Surrogate-model predictions for known or invented materials.

chalcopyrite CuAlTe2(110) covered by antifluorite Na2Te(110), fit 2; ML-r2SCAN+rVV10 (remark: this method failed a lab check); separation work 0.53 J m⁻²
Al6InGaAs8 (I-43m, cubic); ML-HSEsol (remark: without LO-TO splitting); highest optical phonon frequency at Γ 379 cm^-1
VN(100)/1L-GaTe; ML-r2SCAN+rVV10; work of separation without relaxation 0.40 J m⁻²
glassy GeTeS (atomic ratio Ge:Te:S = 5:7:88); ML-r2SCAN+rVV10 (remark: a learned potential made the glass); density 2.43 g/cm^3
ZrO2 with a crystalline PbWN2 overlayer; ML-DFT (r2SCAN) (remark: a learned potential made the glass; this method failed a lab check); effective work function of the metal on the dielectric 4.14 eV
Zn3Al2N4 (P-3m1, trigonal); ML-hybrid DFT (HSE06) (remark: without LO-TO splitting); highest optical phonon frequency at Γ 831 cm^-1
glassy Ti12.3Nb10.7Zr8.5O68.5; ML-r2SCAN+rVV10 (remark: a learned potential made the glass); density 4.61 g/cm^3
RuBe2H6 (R-3, rhombohedral); ML-DFT (r2SCAN); G-modulus 20.2 GPa
Zn14In2Ag8Pd7Pt (P2/m); ML-DFT (r2SCAN); direction-averaged coefficient of linear thermal expansion (CLTE) at 300 K 18.1 10⁻⁶/K
Mn2TeO6 (P42/mnm), (001) surface, from the bulk band edges; ML-hybrid DFT (HSE06); ionization potential (IP) 6.51 eV
PbMgSi2O6 (C2/c); ML-DFT (r2SCAN); effective mass of holes 2.90 m0
Ga15Sn2In3 (P4/mmm, tetragonal); ML-r2SCAN+rVV10; formation energy per atom 0.14 eV per atom